Estimates, from a fitted model

# ML-estimated bulk modulus [GPa]; ML-estimated formation enthalpy [eV/atom]; ML-estimated Debye temperature [K]
CuTeSeO = 44.5, -0.43, 196
Ca3Si6GeCo3O20 = 118, -2.82, 590
orthorhombic B2Ni3N6 [#58] = 157, -0.14, 586
Fe3K4F13 = 43.5, -2.84, 372
Si2S = 39.0, -0.38, 408
MnCuP0.86As0.14 = 96, -0.34, 348
Sn6Er10Se2O25 = 154, -3.06, 398
Ba0.92Ni4Sb3.1Sn8.9 = 83, -0.33, 258
Zn3TlLi5Te7 = 27.7, -0.75, 184
NiH2MoO5 = 61, -1.52, 390
Ta2In = 157, -0.04, 274
Sn1.71Pt2.29 = 151, -0.55, 228
Mn1.49Nb1.51 = 165, -0.14, 433
EuNi0.6Pd2.4B0.48 = 124, -0.62, 224
orthorhombic TiHfS4 [#60] = 43.3, -1.58, 273
hexagonal Mn2C [#194] = 174, -0.11, 533
monoclinic BiO [#14] = 67, -1.03, 192
Ba0.8Cd0.2Te = 32.8, -1.68, 162
Li2SiBr6 = 14.6, -1.34, 155
Hf3TaFe7.6Ir0.4 = 191, -0.29, 369
BiAl3O6 = 105, -2.82, 483
Re2O = 340, -0.51, 408
ZnCrSb = 71, -0.13, 257
CsAlS2 = 21.5, -1.60, 187